Neural-network predictions for real and hypothetical materials:

When tetragonal ZnPtTi<sub>2</sub> (P4/mmm, tetragonal) is calculated with ML-r2SCAN, the imaginary dielectric function ε<sub>2</sub> (interband only) at 2 eV is 17.1.

When cubic NiSrH<sub>3</sub> (Pm-3m, cubic) is calculated with ML-r2SCAN, the imaginary dielectric function ε<sub>2</sub> (interband only) at 2 eV is 0.89.

When trigonal V<sub>3</sub>HfC<sub>2</sub>S<sub>2</sub> (P3m1, trigonal) is calculated with ML-r2SCAN, the imaginary dielectric function ε<sub>2</sub> (interband only) at 2 eV is 14.1.

We ran ML-r2SCAN on monoclinic Te<sub>2</sub>Pd<sub>3</sub>Pt<sub>4</sub> (C2/m, monoclinic) and found that its imaginary dielectric function ε<sub>2</sub> (interband only) at 2 eV is 23.9.

When Hf2Co3P (R-3m) is calculated with ML-r2SCAN, the imaginary dielectric function ε<sub>2</sub> (interband only) at 2 eV is 23.8.

We ran ML-r2SCAN on tetragonal PtEu<sub>2</sub>BaO<sub>5</sub> (P-4b2, tetragonal) and found that its imaginary dielectric function ε<sub>2</sub> (interband only) at 2 eV is 0.71.

We ran ML-r2SCAN on rhombohedral Al<sub>3</sub>IrMg<sub>2</sub> (R-3m, rhombohedral) and found that its imaginary dielectric function ε<sub>2</sub> (interband only) at 2 eV is 23.5.

When rhombohedral Y<sub>8</sub>P<sub>3</sub>CS<sub>3</sub> (R-3m, rhombohedral) is calculated with ML-r2SCAN, the imaginary dielectric function ε<sub>2</sub> (interband only) at 2 eV is 3.58.

We ran ML-r2SCAN on TiV2Pt (P42/mmc) and found that its imaginary dielectric function ε<sub>2</sub> (interband only) at 2 eV is 33.5.

When hexagonal GaSnHf<sub>4</sub>N<sub>2</sub> (P-6m2, hexagonal) is calculated with ML-r2SCAN, the imaginary dielectric function ε<sub>2</sub> (interband only) at 2 eV is 18.3.

When tetragonal Al<sub>4</sub>Ag<sub>3</sub>ZnLa<sub>2</sub> (P-4m2, tetragonal) is calculated with ML-r2SCAN, the imaginary dielectric function ε<sub>2</sub> (interband only) at 2 eV is 16.1.

When monoclinic Sn<sub>3</sub>Mg<sub>3</sub>Ba (P2<sub>1</sub>/m, monoclinic) is calculated with ML-r2SCAN, the imaginary dielectric function ε<sub>2</sub> (interband only) at 2 eV is 24.7.

When tetragonal Ca<sub>2</sub>BSe<sub>2</sub> (I4/mmm, tetragonal) is calculated with ML-r2SCAN, the imaginary dielectric function ε<sub>2</sub> (interband only) at 2 eV is 1.51.

When Cu2Nb2Se3S (P21/m) is calculated with ML-r2SCAN+rVV10, the imaginary dielectric function ε<sub>2</sub> (interband only) at 2 eV is 10.8.

We ran ML-r2SCAN on rhombohedral InSnLa<sub>4</sub>C<sub>2</sub> (R-3m, rhombohedral) and found that its imaginary dielectric function ε<sub>2</sub> (interband only) at 2 eV is 13.0.

When triclinic In<sub>5</sub>OTa<sub>4</sub> (P1, triclinic) is calculated with ML-r2SCAN, the imaginary dielectric function ε<sub>2</sub> (interband only) at 2 eV is 24.6.

We ran ML-r2SCAN on monoclinic CrTi<sub>3</sub>Sc<sub>2</sub>C<sub>4</sub> (Pm, monoclinic) and found that its imaginary dielectric function ε<sub>2</sub> (interband only) at 2 eV is 14.2.

We ran ML-r2SCAN on Sr3TaC2As2 (P3m1) and found that its imaginary dielectric function ε<sub>2</sub> (interband only) at 2 eV is 7.7.

When Fe3C2S (P63/mmc) is calculated with ML-r2SCAN, the imaginary dielectric function ε<sub>2</sub> (interband only) at 2 eV is 17.5.

When CaY2Ni6 (P6/mmm) is calculated with ML-r2SCAN, the imaginary dielectric function ε<sub>2</sub> (interband only) at 2 eV is 23.4.

We ran ML-r2SCAN on Ca4Fe2Zn5 (P2/m) and found that its imaginary dielectric function ε<sub>2</sub> (interband only) at 2 eV is 12.9.

We ran ML-r2SCAN on trigonal Sc<sub>2</sub>CaLi<sub>2</sub>Sr<sub>4</sub> (P-3m1, trigonal) and found that its imaginary dielectric function ε<sub>2</sub> (interband only) at 2 eV is 6.7.

We ran ML-r2SCAN on cubic Sn<sub>14</sub>Mn<sub>6</sub>Ca<sub>9</sub>Ge<sub>7</sub> (P-43m, cubic) and found that its imaginary dielectric function ε<sub>2</sub> (interband only) at 2 eV is 18.9.

We ran ML-r2SCAN on Ti6Ga6Co (P31m) and found that its imaginary dielectric function ε<sub>2</sub> (interband only) at 2 eV is 20.8.

We ran ML-r2SCAN on Ca2La9Y10In2Ag2 (R-3m) and found that its imaginary dielectric function ε<sub>2</sub> (interband only) at 2 eV is 19.2.

When orthorhombic In<sub>4</sub>RuLa (Pmma, orthorhombic) is calculated with ML-r2SCAN, the imaginary dielectric function ε<sub>2</sub> (interband only) at 2 eV is 25.2.

We ran ML-r2SCAN on tetragonal Sc<sub>4</sub>GaSi<sub>3</sub>Rh<sub>12</sub> (P4/mmm, tetragonal) and found that its imaginary dielectric function ε<sub>2</sub> (interband only) at 2 eV is 24.5.

When Y7BiSb2Ge2 (I4/mmm) is calculated with ML-r2SCAN+rVV10, the imaginary dielectric function ε<sub>2</sub> (interband only) at 2 eV is 12.0.

We ran ML-r2SCAN on rhombohedral CaY<sub>3</sub>As<sub>8</sub>Pd<sub>4</sub> (R-3m, rhombohedral) and found that its imaginary dielectric function ε<sub>2</sub> (interband only) at 2 eV is 16.4.

When hexagonal Co<sub>3</sub>VY (P-6m2, hexagonal) is calculated with ML-r2SCAN, the imaginary dielectric function ε<sub>2</sub> (interband only) at 2 eV is 29.2.

We ran ML-r2SCAN+rVV10 on Sn4SbTe5 (I4/m) and found that its imaginary dielectric function ε<sub>2</sub> (interband only) at 2 eV is 31.3.

When orthorhombic RhPd<sub>8</sub>ZnHfBa (Imma, orthorhombic) is calculated with ML-r2SCAN, the imaginary dielectric function ε<sub>2</sub> (interband only) at 2 eV is 23.0.